Calculated results with some random noise added

Formula  Symmetry  System  Functional  Result
HfO2  Pca21  Al on Hf's site next to interstitial H  approximate HSE06  association energy (positive means attraction) for Al$_{\mathrm{Hf}}$[0] + H$_{\mathrm{i}}$[1+] → (Al$_{\mathrm{Hf}}$-H$_{\mathrm{i}}$)[1+] 0.42 eV
4H-SiC  P63mc  Cl on C's site next to P on C's site  approximate HSE06  association energy (positive means attraction) for Cl$_{\mathrm{C}}$[0] + P$_{\mathrm{C}}$[1+] → (Cl$_{\mathrm{C}}$-P$_{\mathrm{C}}$)[1+] -0.07 eV